crystal & space group & case & method & remark & result \\
\hline
Sc2SiSe & R-3m & (10-14) surface & ML-DFT (r2SCAN) & - & surface energy per unit area 0.75 J/m^2 \\
IrPd2Pt9 & P4/mmm & - & ML-PBEsol+SOC & - & ρ(300 K) 22.5 μΩ·cm \\
BaMg4SiSbPdPt3 & Pmmn & - & ML-DFT (r2SCAN) & - & predicted VBM–CBM gap 0.00 eV \\
Sr3Sn2O7 & Cm & - & ML-DFT (r2SCAN) & - & m_h* 4.1 m_e \\
BaSrSn2P4O16 & Fdd2 & - & ML-DD-r2SCANH with spin-orbit coupling & - & predicted VBM–CBM gap 7.84 eV \\
benitoite-type BaTiSi3O9(0001) deposited on cubic BaF2(111) & - & - & ML-r2SCAN+rVV10 with HSE06 band edges & - & valence band offset of BaTiSi3O9 with respect to BaF2 2.02 eV \\
Pr2Ti4Ga3Ge & P-4m2 & - & ML-DFT (r2SCAN) & - & Drude plasma energy ħΩ_p 1.88 eV \\
ZnS & R-3 & In at the Zn position (InZn) & ML-DD-RSH-CAM & further charges may be stable & ε(0/+) − E_v 3.54 eV \\
GaAs0.3125Sb0.6875/In0.875Ga0.125As0.375P0.625 on GaAs(001) & - & - & ML-HSE06+SOC & this method failed a lab check & conduction band offset of In0.875Ga0.125As0.375P0.625 with respect to GaAs0.3125Sb0.6875 -0.46 eV \\
H19C23N19 & P-1 & - & ML-r2SCAN+rVV10 & - & G 6.0 GPa \\
MnWO4 & Cm & - & ML-DFT (r2SCAN) & - & formation energy from the elements -2.20 eV per atom \\
Y2BeC2 & I4/mmm & - & ML-DFT (PBEsol) & - & bulk modulus 112 GPa \\
LaPt on amorphous Al2O3 & - & - & ML-DFT (r2SCAN) & a learned potential made the glass & ideal work of separation with unrelaxed surfaces 2.33 J/m^2 \\
KAlZrO4 & P321 & - & ML-DFT (r2SCAN) & - & static k value 9.8 \\
In0.75Al0.25P/Al0.5Ga0.5As0.375Sb0.625 on AlP(001) & - & - & ML-HSE06+SOC & this method failed a lab check & conduction band offset of Al0.5Ga0.5As0.375Sb0.625 with respect to In0.75Al0.25P -0.12 eV \\
TiSi15C16 & P3m1 & - & ML-HSE06 with spin-orbit coupling & - & predicted VBM–CBM gap 2.44 eV \\
solid solution of iridium in titanium at a temperature of 500 K & - & - & ML-DFT (r2SCAN) & - & free energy of grain boundary segregation -0.53 eV \\
Al0.0625Ga0.9375As0.125Sb0.875/InAs0.3125P0.6875 (substrate: InP0.8125Sb0.1875(001)) & - & - & ML-HSE06+SOC & this method failed a lab check & valence band offset of Al0.0625Ga0.9375As0.125Sb0.875 with respect to InAs0.3125P0.6875 0.81 eV \\
Sc4CoPd3 & Im-3m & - & ML-DFT (r2SCAN) & - & G 47.2 GPa \\
PbCoNpO6 & P-31c & - & ML-hybrid DFT (HSE06) & - & predicted VBM–CBM gap 2.25 eV \\
hexagonal GaN(10-10) deposited on rhombohedral MoS2(0001) & - & - & ML-r2SCAN+rVV10 with HSE06 band edges & - & valence band offset of GaN with respect to MoS2 -0.68 eV \\
BaSeO4 & P6_422 & at 300 kelvin & ML-DFT (r2SCAN) & - & lattice contribution to thermal conductivity in the isotopically pure limit 1.68 W m⁻¹ K⁻¹ \\
Zr3Al24Ir4Rh8 & Cmm2 & (1 0 0) surface plane & ML-DFT (r2SCAN) & - & E_vac − E_F 4.44 eV \\
Gd(SH)2Cl & P2_1/m & - & ML-r2SCAN+rVV10 & - & effective mass of electrons 2.29 m_e \\